crystal  space group  system  method  remark  result
Ti6H6CuN8O4  P21/c  (10-2) surface  ML-r2SCAN+rVV10  -  mean of the two principal surface stresses (tension positive) 0.91 N/m
HgCd2Pt3Se6Cl6  P-31m  -  ML-r2SCAN+rVV10  -  elastic modulus 41.3 GPa
MnP-type NiGe(210)–Nb(110) interface  -  -  ML-r2SCAN+rVV10  this method failed a lab check  Young contact angle θ$_{Y}$ 67 deg
Ti4Mo2Ge3Fe3  C2/c  -  ML-r²SCAN  -  density of states at the Fermi energy 0.488 per eV per atom
Ag$_{2}$Cr$_{2}$SnSe$_{6}$  C2/m  -  ML-r²SCAN  -  energy offset ΔE to the next same-spin valence band 0.068 eV
RbNdSeS  R3m  temp. 300 K  ML-r2SCAN+rVV10  -  median v$_{g}$ of heat-carrying phonons 1.87 km s⁻¹
Ag2Y2TiS6  P-31m  -  ML-r2SCAN + spin-orbit coupling  -  conduction band spin-splitting energy 0.0 meV
Ba2Se3  Cmc21  -  ML-r2SCAN + spin-orbit coupling  -  spin-splitting parameter α of the conduction band 0.1108 eV Å